# A fitted model's guesses for possibly hypothetical materials (not first-principles results)

Calculations on hafnium aluminum oxynitride glass (Hf$_{0.7}$Al$_{0.3}$O$_{1.168}$N$_{0.454}$) with ML-DFT-r2SCAN (remark: a learned potential made the glass) yield an ε$_{s}$ of 19.